Surrogate-model predictions for real and hypothetical materials (not calculations):

We ran ML-r²SCAN on FeGa35N36 (iron gallium nitride) [P3m1, no. 156] and found that its compression modulus is 197 GPa.
When HSb2Zr2 [C2/m, no. 12] is calculated with ML-r²SCAN+rVV10, the compression modulus is 104 GPa.